At the ML-r2SCAN level, LuGa3 (P63/mmc) shows an imaginary part of the dielectric constant due to interband transitions at 3 eV of 16.9.
At the ML-r2SCAN level, TaVWMo3 (Pm, #6) shows an imaginary part of the dielectric constant due to interband transitions at 3 eV of 22.3.